Surrogate-model predictions

ML-estimated HSE06 gives Ge on the C sublattice directly beside one Mg atom in place of a host Si atom in 4H-SiC a neutral-state association energy of 1.12 eV.